These calculated values have been blurred a little, so none is exact

approximate HSE06 predicts that a hydrogen interstitial adjacent to a barium-for-hafnium substitution in m-hafnium oxide has a (-1/-3) level's depth below the conduction band minimum of 1.15 eV. approximate HSE06 predicts that interstitial O next to interstitial O in beta-Ga2O3 (space group C2/m) has a (0/-2) level's depth below the conduction band minimum of 0.99 eV. approximate HSE06 predicts that an oxygen vacancy adjacent to a zinc-for-aluminum substitution in α-alumina (space group R3̄c, rhombohedral) (remark: at or just beyond a band edge in HSE06) has a (-1/-2) level's depth below the conduction band minimum of 0.38 eV. approximate HSE06 predicts that a scandium-for-magnesium substitution adjacent to a fluorine-for-oxygen substitution in magnesium oxide has a (+1/0) level's depth below the conduction band minimum of 0.29 eV. approximate HSE06 predicts that a sulfur-for-oxygen substitution adjacent to a nitrogen-for-oxygen substitution in zinc oxide (remark: N_O–S_O can rearrange into a lower defect) has a (+3/+2) level's depth below the conduction band minimum of 1.88 eV. approximate HSE06 predicts that a phosphorus vacancy adjacent to a tin-for-indium substitution in indium phosphide has a (+2/0) level's depth below the conduction band minimum of 0.36 eV. approximate HSE06 gives C vacancy in 4H-SiC (space group P63mc) a (+1/0) level's depth below the conduction band minimum of 1.09 eV. approximate HSE06 predicts that a lanthanum-for-zirconium substitution adjacent to a lanthanum-for-zirconium substitution in zircon (ZrSiO₄) has a (0/-1) level's depth below the conduction band minimum of 6.03 eV.